ML estimates for possibly hypothetical materials:

ML-r²SCAN run on La3Si2O8H (C2/c), at 300 K finished: percentage contribution of four-phonon processes to the scattering of heat-carrying phonons = 11.3
ML-r²SCAN+rVV10 run on BaSrCa2Sb2O (I4mm), at 300 K finished: percentage contribution of four-phonon processes to the scattering of heat-carrying phonons = 8.6
ML-r²SCAN run on Ba₄CuN₃ (Pm), at 300 K finished: percentage contribution of four-phonon processes to the scattering of heat-carrying phonons = 11.1
ML-r²SCAN run on monoclinic double perovskite Sr₂YNbO₆, at 300 K finished: percentage contribution of four-phonon processes to the scattering of heat-carrying phonons = 11.7
ML-r²SCAN run on MoN₂ (P6₃/mmc), at 300 K finished: percentage contribution of four-phonon processes to the scattering of heat-carrying phonons = 1.13
ML-r²SCAN+rVV10 run on NiGa₂S₄ (P-3m1), at 300 K finished: percentage contribution of four-phonon processes to the scattering of heat-carrying phonons = 6.1
ML-r²SCAN run on CaCd₂P₂ (P-3m1), at 300 K finished: percentage contribution of four-phonon processes to the scattering of heat-carrying phonons = 9.5
ML-r²SCAN run on AuSeO₄ (Pnma), at 300 K finished: percentage contribution of four-phonon processes to the scattering of heat-carrying phonons = 24.5
ML-r²SCAN run on FeRh₅O₈ (F-43m), at 300 K finished: percentage contribution of four-phonon processes to the scattering of heat-carrying phonons = 3.61
ML-r²SCAN+rVV10 run on Cs₃Al₃In₄Si₉As₁₄P₂ (P-1), at 300 K finished: percentage contribution of four-phonon processes to the scattering of heat-carrying phonons = 10.4
ML-r²SCAN run on LaTaO₄ (P2/c), at 300 K finished: percentage contribution of four-phonon processes to the scattering of heat-carrying phonons = 3.96
ML-r²SCAN run on Ca₂SnZrO₆ (P2₁/c), at 300 K finished: percentage contribution of four-phonon processes to the scattering of heat-carrying phonons = 8.7